Estimates, from a fitted model

# ML-estimated thermal conductivity [W m⁻¹ K⁻¹]; ML-estimated Debye temperature Θ_D [kelvin]; ML-estimated formation enthalpy [eV/atom]; ML-estimated bulk modulus B [GPa]; ML-estimated shear modulus [GPa]
Ag0.48Sn0.52 (P6_3/mmc): 53, 185, -0.01, 63, 19.8
GaNbS4: 2.31, 271, -0.95, 33.1, 19.9
LiBiTe2: 0.70, 175, -0.54, 30.4, 16.8
La0.4Y0.6S (Fm-3m): 30.5, 294, -2.32, 91, 43.0
Ag3NbS3.49Se0.51: 0.64, 181, -0.52, 28.5, 12.6
GeCu2O3 (Imm2): 2.73, 324, -1.17, 81, 26.9
OsPd8Sb6Zr: 6.3, 216, -0.51, 127, 35.3
Br3Cs6I15Sb4: 0.267, 113, -1.03, 12.7, 6.7
SiP7Ag3: 1.60, 326, -0.13, 72, 36.9
Al2BaHgS7Si: 0.55, 258, -1.29, 40.0, 20.8
Ga2Se6Sr5 (Pbam): 1.32, 236, -1.78, 42.8, 24.7
Ca3.6Tb0.4Bi3: 0.86, 185, -0.98, 41.6, 22.8
CdCr2P4Sn: 5.8, 311, -0.29, 88, 41.5
AlS3Si: 3.79, 325, -1.04, 41.6, 23.8
BaO8SeSi2: 2.58, 412, -2.49, 61, 38.0
I3N: 1.11, 102, 0.35, 8.4, 5.3
Co2Cu2In2O7: 4.86, 382, -1.38, 152, 52
ClF: 1.77, 167, -0.50, 7.7, 4.94
LaGaN2: 5.8, 422, -1.14, 139, 66
Ga4Ge3: 4.40, 302, -0.03, 64, 36.2
AsCl3O9: 2.05, 220, -0.22, 14.5, 9.1
CdNiTi: 15.5, 311, -0.24, 119, 47.0
Na2.96Cs0.04Fe2Se4: 1.98, 200, -0.87, 26.7, 11.6
AgF6Mg2Nb3O7: 1.51, 417, -3.01, 101, 43.4